Surrogate-model predictions for real and hypothetical materials (not calculations).

Formula  Symmetry  Case  Theory  κ_lat [W/m-K]
F6PtZn  R-3  for T = 300 K  ML-r2SCAN  7.0
AgIOZn  P1  for T = 300 K  ML-r2SCAN  0.63
YCuTeS  P3m1  at 300 K  ML-r2SCAN+rVV10  3.60
Cd8Na2S3Se3Te3  C2/m  for T = 300 K  ML-r2SCAN+rVV10  0.86
NbO6RbW  Ima2  for T = 300 K  ML-r2SCAN  1.72
CoO7P2Sr  P21  for T = 300 K  ML-r2SCAN+U  1.93
KAlP4O12  Pmc21  at 300 K  ML-r2SCAN  1.44
Tm4AgBiS8  R3m  at 300 K  ML-r2SCAN+rVV10  2.07
O5P2Pt  Pbcn  for T = 300 K  ML-r2SCAN+U  7.5
Ba10CuB5N12  C2/m  at 300 K  ML-r2SCAN  0.93
O5PdSe2  C2/c  for T = 300 K  ML-r2SCAN+rVV10  3.47
Na2O9SrV3  P21/c  for T = 300 K  ML-r2SCAN+U  1.37
AgLa3Se7Si  P63  for T = 300 K  ML-r2SCAN  1.54
Na2O4W  R-3  for T = 300 K  ML-r2SCAN  1.68
ordered Cd0.5Zn0.5S  I-42d  for T = 300 K  ML-r2SCAN  10.4
AlAsSe4  P-42c  at 300 K  ML-r2SCAN+rVV10  1.76
LaHgAsO  Cc  at 300 K  ML-r2SCAN  1.60
CaO5Si2  Pbam  for T = 300 K  ML-r2SCAN  15.5
Al4O7Sr  Pmn21  for T = 300 K  ML-r2SCAN  2.15
Ba14O45RaSiTa7Y7  C2/m  for T = 300 K  ML-r2SCAN  2.19
Be2ZnNiP4O14  P-1  at 300 K  ML-r2SCAN+U  4.4
GeNi2O4Sn  P1  for T = 300 K  ML-r2SCAN+U  2.86
MnInTlF6  P-31c  at 300 K  ML-r2SCAN+U  0.76
Ni2YSbO6  P21/c  at 300 K  ML-r2SCAN  4.2